MgSr3Se4 (Pmn2_1), N at the Se position (N_Se), in the growth regime where the defect forms most readily; ML-r2SCAN with HSE06 band edges (remark: further charges may be stable); E_f(q = 0, E_F = E_VBM) 2.5 eV
Y6PdAs2Se3 (C2/m); ML-r2SCAN; solar absorptivity of the opaque material 57 %
a-Sn20In7.7Si4.6Al2.8O64.9; ML-r2SCAN with HSE06's shift (remark: a learned potential made the glass; this method failed a lab check); n(633 nm) 1.98
Ca3GeTe2F6 (C2); ML-r2SCAN; estimated lowest direct energy gap with spin–orbit effects 2.2 eV
HfNiIrAl (F-43m); ML-OFR2; volume per atom 15 Å^3/atom
AlGa2BSe3S3 (Pm); ML-r2SCAN+rVV10; net spin moment 0.00 Bohr magnetons per atom
YPdCd3 (Pnma); ML-r2SCAN; imaginary part of the interband dielectric function at 5 eV 5.1
Na(110) on SrO(001) (rock salt structure); ML-r2SCAN+rVV10 (remark: this method failed a lab check); effective work of adhesion min(W_sep, 2γ_metal) 0.39 J m-2